Properties predicted by machine learning for materials that may not exist (not calculations)

ML-r²SCAN run on CuO6OsPb2 (I4/mmm, tetragonal) finished: Θ_D from the first moment of the phonon DOS = 537 K
ML-r2SCAN+U run on Co5F20Ge4Mg (P21/c, monoclinic) finished: Θ_D from the first moment of the phonon DOS = 493 K
ML-r²SCAN run on O6P2Rb2Sn (P-3m1, trigonal) finished: Θ_D from the first moment of the phonon DOS = 737 K
ML-r²SCAN run on KRhGeSeS3 (R-3) finished: Θ_D from the first moment of the phonon DOS = 390 K
ML-r²SCAN run on BiO8Se2Tl (R-3, rhombohedral) finished: Θ_D from the first moment of the phonon DOS = 650 K
ML-r2SCAN+rVV10 run on FrGdTe2 (C2, monoclinic) finished: Θ_D from the first moment of the phonon DOS = 154 K
ML-r²SCAN run on Al3B3C5TiZr4 (Pmma, orthorhombic) finished: Θ_D from the first moment of the phonon DOS = 821 K
ML-r2SCAN+U run on MnZr(SO4)3 (P4bm) finished: Θ_D from the first moment of the phonon DOS = 962 K
ML-r2SCAN+rVV10 run on digallium pentatelluride (Ga2Te5) (I4/m, tetragonal) finished: Θ_D from the first moment of the phonon DOS = 222 K
ML-r2SCAN+rVV10 run on LaNaS4Si (P321, trigonal) finished: Θ_D from the first moment of the phonon DOS = 429 K
ML-r²SCAN run on AgH2C5O4 (P-1, triclinic) finished: Θ_D from the first moment of the phonon DOS = 1614 K
ML-r²SCAN run on CsSeO3F (P21/c) finished: Θ_D from the first moment of the phonon DOS = 612 K